Surrogate-model predictions for possibly hypothetical materials (not simulated directly):

potassium metasilicate (100) surface [#36] by ML-r2SCAN => ionization energy 3.74 eV
MgBeSi$_{2}$P$_{4}$ (110) surface [#82] by ML-r2SCAN+rVV10 => ionization energy 5.65 eV